formula  space group  system  theory  remark  result
RuV2O5  Cc  (22-1) slab, from the bulk band edges  ML-r²SCAN+U  -  ionization potential (IP) 5.09 eV
ZnSe1−xTex (x = 0.6875)/InxAl1−xAs (x = 0.1875) heterojunction, strained to InP (001)  -  -  ML-HSE06 + SOC  this method failed a lab check  valence band lineup (ZnSe0.3125Te0.6875 measured from In0.1875Al0.8125As) 0.15 eV
Ga3Cu8SiAs3PdS16  P-1  -  ML-r²SCAN, without spin-orbit coupling, averaged at 300 K, over all directions  -  avg. m_h* 1.62 m_e
PdGa  Pm-3m  -  ML-r²SCAN, from the Fermi surface  -  average unscreened plasma frequency 8.08 eV
CuSnInSe3  C2/m  (11-1) slab  ML-r²SCAN+rVV10  -  surface energy γ 0.36 J m-2
KGeH  P21/m  (20-1) slab  ML-r²SCAN+rVV10  -  ionization potential (IP) 2.82 eV
Ca2ZnAsP  P21/m  (100) slab, from the bulk band edges  ML-DFT (r2SCAN)  -  ionization potential (IP) 3.34 eV
AlGaSb2 (001) with an IrSi overlayer  -  -  ML-DFT (r2SCAN)  -  interfacial energy per unit area (γ_int) 0.90 J m-2
amorphous As42Se58  -  -  ML-r²SCAN+rVV10  a learned potential made the glass  ρ 4.42 g/cc
NaTlV2Ag2F18  R-3  -  ML-r²SCAN+U  without LO-TO splitting  maximum zone-center phonon frequency (no LO-TO splitting) 701 cm⁻¹
Rb2Cr4O13  P21/c  -  ML-hybrid DFT (HSE06)  -  estimated band gap E_g 3.53 eV
Pd5Ga  P-62m  -  ML-DFT (r2SCAN)  -  plasma frequency 4.46 eV